{"compound": "BIrF6", "space_group": "#163", "method": "ML-DFT-HSE06", "estimated electronic band gap [eV]": 4.32}
{"compound": "Ca6Cu3Sb3Te2Se", "space_group": "#194", "method": "ML-DFT-HSE06", "ε_∞": 9.0}
{"compound": "Mg3TiVN5", "space_group": "#4", "system": "N vacancy defect", "method": "ML-DD-RSH-CAM", "remark": "further charges may be stable", "trap level E_t − E_v (0/+1) [eV]": 2.47}
{"compound": "Ta2Cr3Si", "space_group": "#166", "method": "ML-DFT-HSE06", "estimated electronic band gap [eV]": 0.00}
{"compound": "InAsP (P fraction 0.375)–AlGaAs (Al fraction 0.4375) heterointerface on a (001) In0.625Al0.375As substrate", "method": "ML-HSE06 + spin-orbit coupling", "remark": "this method failed a lab check", "barrier height for electrons going from the first layer to the second layer [eV]": 0.60}
{"compound": "BaAg2GeSe4", "space_group": "#23", "system": "Sb at the Ge position, in the growth that favours it most", "method": "ML-r2SCAN+rVV10 with HSE06 band edges", "remark": "further charges may be stable", "defect formation energy at mid-gap [eV]": 0.76}
{"compound": "amorphous AlN (atomic ratio Al:N = 51:49, 2.717 g/cc)", "method": "ML-r2SCAN+rVV10", "remark": "a learned potential made the glass", "Young's modulus of elasticity [GPa]": 280}
{"compound": "amorphous Nb63Hf31B6 oxide", "method": "ML-r2SCAN+rVV10", "remark": "a learned potential made the glass", "E_form [eV atom⁻¹]": -3.07}
{"compound": "largely disordered IrRu on amorphous HfO2", "method": "ML-DFT-r2SCAN", "remark": "a learned potential made the glass", "unrelaxed W_ad [J m⁻²]": 1.82}
{"compound": "Zr5CuIn4", "space_group": "#123", "system": "(101) surface", "method": "ML-RPBE", "DFT (RPBE) adsorption energy for H* [eV]": -0.79}
{"compound": "Sn6PtSe2Cl3", "space_group": "C2/m", "method": "ML-r2SCAN+rVV10", "ΔE_f [eV atom⁻¹]": -0.60}
{"compound": "MoSb2O6", "space_group": "P-1", "system": "(1-10) surface", "method": "ML-r2SCAN+rVV10", "γ_surf [J m⁻²]": 0.50}
{"compound": "Pt(001) on TiC(110) (rock salt structure)", "method": "ML-r2SCAN+rVV10", "remark": "this method failed a lab check", "work of separation [J m⁻²]": 5.03}
{"compound": "Rb2ThAlGeSe6", "space_group": "I4cm", "method": "ML-r2SCAN+rVV10", "CBM effective mass [m_e]": 1.26}
{"compound": "largely disordered Fe3Ta on amorphous ZrO2", "method": "ML-DFT-r2SCAN", "remark": "a learned potential made the glass; this method failed a lab check", "EWF [eV]": 3.93}
{"compound": "La0.5Bi0.5Al0.75Sc0.25O3–Ca0.5Pb0.5Sn0.75Ge0.25O3 heterointerface on a (001) SrTiO3 substrate", "method": "an ML model of a dielectric-dependent hybrid + spin-orbit coupling", "remark": "this method failed a lab check", "barrier height for electrons going from the first layer to the second layer [eV]": -0.65}
{"compound": "GaTiAsO6", "space_group": "Pna21", "method": "ML-GW (G0W0@r2SCAN)", "estimated electronic band gap [eV]": 4.43}
{"compound": "Ba2GaGeP", "space_group": "P21/m", "system": "Tm on Ba's site, in the growth that favours it most", "method": "ML-r2SCAN+rVV10 with HSE06 band edges", "remark": "further charges may be stable", "defect formation energy at mid-gap [eV]": 1.22}
{"compound": "Mg2GaAsN4", "space_group": "Pmn21", "system": "(120) surface", "method": "ML-DFT-r2SCAN", "ionisation energy [eV]": 4.78}
{"compound": "Sc4Fe2Ge3Se6S2", "space_group": "#1", "system": "(010) surface", "method": "ML-r2SCAN+rVV10", "ionisation energy [eV]": 4.95}
{"compound": "YPt3 on AlN(0001)", "method": "ML-DFT-r2SCAN", "interface energy E_int [J m⁻²]": 1.60}
{"compound": "vanadium dioxyfluoride", "space_group": "#54", "method": "ML-G0W0 with spin-orbit coupling", "estimated electronic band gap [eV]": 4.06}
{"compound": "NdPdSbO6", "space_group": "#149", "system": "at 300 K", "method": "ML-DFT-r2SCAN", "lattice thermal conductivity κ_l in the absence of isotopic disorder [W/(m K)]": 10.1}
{"compound": "CaP4", "space_group": "P21/c", "system": "Ca migration by the interstitial mechanism, charge: 2, path: the easiest", "method": "ML-HSE06 on a learned potential's paths", "activation energy for migration [eV]": 0.66}